formula & space group & case & method & remark & result \\
\hline
Fm-3m TiC(100) deposited on Cmc2$_1$ ZrGeTe$_4$(010) & - & - & ML-r²SCAN+rVV10 with HSE06 band edges & this method failed a lab check & Schottky barrier Φ$_n$ 0.4 eV \\
Cd1 Li1 P1 S4 & I-4 & interstitial Cd diffusion, ion charge: 1, path: the easiest & ML-r²SCAN on a learned potential's paths & - & E$_m$ 0.5 eV \\
Ru3SeS5 & Pmn21 & - & ML-r²SCAN+rVV10 & without LO-TO splitting & highest-frequency Γ mode without LO–TO splitting 450 cm⁻¹ \\
Hg1 K2 Rb2 Sb2 & R-3m & - & ML-r²SCAN+rVV10 & - & effective mass of a hole (m*$_h$) 2.2 m0 \\